At the ML-DFT (r2SCAN) level, YNi2Si (Pnma, No. 62) shows an energy of the lowest plasmon mode of 16 eV.
At the ML-DFT (r2SCAN) level, Ca2Ga5Cu2Pt3Rh2 (P4/nmm, No. 129) shows an energy of the lowest plasmon mode of 14 eV.
According to ML-DFT (r2SCAN), Y2ZnIn (Fm-3m, No. 225) has an energy of the lowest plasmon mode of 12 eV.
According to ML-DFT (r2SCAN), Ca4AuIn2 (R-3m, No. 166) has an energy of the lowest plasmon mode of 10 eV.
According to ML-DFT (r2SCAN), Zn3GaCo8Ag4 (I4/mmm, No. 139) has an energy of the lowest plasmon mode of 12 eV.
According to ML-DFT (r2SCAN), Hf3Rh4Ga (R-3m, No. 166) has an energy of the lowest plasmon mode of 14 eV.
At the ML-DFT (r2SCAN) level, Zr3NiCo2Zn2Al (Amm2, No. 38) shows an energy of the lowest plasmon mode of 16 eV.
At the ML-DFT (r2SCAN) level, BaScPd2In4 (Amm2, No. 38) shows an energy of the lowest plasmon mode of 11 eV.
According to ML-DFT (r2SCAN), CrAl2 (Cmcm, No. 63) has an energy of the lowest plasmon mode of 18 eV.
At the ML-DFT (r2SCAN) level, BaSnBiRh (Pnma) shows an energy of the lowest plasmon mode of 12 eV.
At the ML-DFT (r2SCAN) level, Ca6Mg7Zn7Pd (I4/mmm) shows an energy of the lowest plasmon mode of 11 eV.
According to ML-r²SCAN+rVV10, LaIrPd2 (Cmmm) has an energy of the lowest plasmon mode of 10 eV.
According to ML-DFT (r2SCAN), Ho7Rh3 (P63mc) has an energy of the lowest plasmon mode of 12 eV.
At the ML-DFT (r2SCAN) level, Mg2AuIn8 (P4/mmm, No. 123) shows an energy of the lowest plasmon mode of 11 eV.
According to ML-DFT (r2SCAN), Pt3Ga5Ge (C2/c, No. 15) has an energy of the lowest plasmon mode of 16 eV.
According to ML-DFT (r2SCAN), Ba4Zr3Zn2Cu4Pd3 (R-3m) has an energy of the lowest plasmon mode of 10 eV.
At the ML-DFT (r2SCAN) level, Sc3PdSn2AlLa2 (Amm2, No. 38) shows an energy of the lowest plasmon mode of 13 eV.
According to ML-DFT (r2SCAN), Ta2Ga4Mg (C2/m, No. 12) has an energy of the lowest plasmon mode of 17 eV.
At the ML-DFT (r2SCAN) level, Hf5Mg6Ga (Immm, No. 71) shows an energy of the lowest plasmon mode of 14 eV.
At the ML-DFT (r2SCAN) level, Yb2As (P2/m, No. 10) shows an energy of the lowest plasmon mode of 14 eV.
At the ML-DFT (r2SCAN) level, AuLaCu2P2 (P-3m1) shows an energy of the lowest plasmon mode of 15 eV.
According to ML-DFT (r2SCAN), Hf2IrIn (P4/mmm, No. 123) has an energy of the lowest plasmon mode of 14 eV.
At the ML-DFT (r2SCAN) level, YbAgSi (Imm2, No. 44) shows an energy of the lowest plasmon mode of 14 eV.
At the ML-DFT (r2SCAN) level, Ta2GaHf (P63/mmc) shows an energy of the lowest plasmon mode of 19 eV.
According to ML-DFT (r2SCAN), Sc2AgIr (Fm-3m, No. 225) has an energy of the lowest plasmon mode of 12 eV.
At the ML-DFT (r2SCAN) level, LaNi2Ir2 (Fddd, No. 70) shows an energy of the lowest plasmon mode of 12 eV.
According to ML-DFT (r2SCAN), Sn2Th3Zn (P63/mmc, No. 194) has an energy of the lowest plasmon mode of 13 eV.
At the ML-DFT (r2SCAN) level, Sc3Sr3CuGe2 (P-62m, No. 189) shows an energy of the lowest plasmon mode of 12 eV.
According to ML-DFT (r2SCAN), Cr3SnC2 (P63/mmc) has an energy of the lowest plasmon mode of 14 eV.
According to ML-DFT (r2SCAN), CaInNi (Cmcm, No. 63) has an energy of the lowest plasmon mode of 12 eV.
At the ML-DFT (r2SCAN) level, Ga2Pd4MgSn3 (P-4m2, No. 115) shows an energy of the lowest plasmon mode of 14 eV.
At the ML-DFT (r2SCAN) level, SrNiGa2 (Cmcm) shows an energy of the lowest plasmon mode of 13 eV.